Compound & Theory & Work per unit area to rigidly separate the interface [J m-2] \\
\hline
monolayer TiS3 on Pd(100) & ML-r2SCAN+rVV10 & 1.92 \\
GeSe monolayer supported on As (01-12) & ML-r2SCAN+rVV10 & 0.43 \\
BiOI monolayer supported on Sn (101) & ML-r2SCAN+rVV10 & 0.27 \\
Sb2Te3 monolayer supported on Ru (0001) & ML-r2SCAN+rVV10 & 1.99 \\
monolayer α-In2Se3 (octahedral In down) on Cd(0001) & ML-r2SCAN+rVV10 & 0.55 \\
monolayer PdS2 on Ag(111) & ML-r2SCAN+rVV10 & 0.78 \\
ZrS2 monolayer supported on Ta2Se & ML-r2SCAN+rVV10 & 0.43 \\
antimonene monolayer supported on Re (0001) & ML-r2SCAN+rVV10 & 1.57 \\